AlGaN2(0001)/YPd3 interface; ML-r2SCAN with HSE06 band edges (remark: this method failed a lab check); n-type Schottky barrier height: 1.95 eV
GdSi2 on α-Ga2O3(0001); ML-r2SCAN with HSE06 band edges (remark: this method failed a lab check; 4f levels left out); n-type Schottky barrier height: 0.22 eV
MnMoO4 [C2/m], (100) surface, from the bulk band edges; ML-r2SCAN+U; E_vac − E_VBM: 6.97 eV
AgAlI4 [Pnma], (011) surface, from the bulk band edges; ML-r2SCAN+rVV10; E_vac − E_VBM: 6.40 eV